## CsSbS2 (C2/c, No. 15), at 300 K
ML-r2SCAN meta-GGA results
isotopically pure lattice thermal conductivity: 0.67 W/(m K)

## NaTmSiS4 (Pnma)
ML-r2SCAN meta-GGA results
mean lattice thermal conductivity with one isotope of each element at 300 K by the Boltzmann equation in r2SCAN: 1.93 W/(m K)

## Y3NbVO9 (P-1, No. 2), at 300 K
ML-r2SCAN meta-GGA results
isotopically pure lattice thermal conductivity: 4.0 W/(m K)

## ThOs4As10P2 (P4mm, No. 99)
ML-r2SCAN meta-GGA results
mean lattice thermal conductivity with one isotope of each element at 300 K by the Boltzmann equation in r2SCAN: 5.8 W/(m K)